Estimates, from a fitted model

compound | ML-estimated low-frequency dielectric constant
Mg0.96Fe0.04O | 11
EuBrF | 9
Te2Cl (Pnma, #62) | 34
K2As | 10
V3NiKO9 | 9
CaPtO2 | 13
SrCdO2 | 15
Mg1.8Cu0.2BiPO6 | 12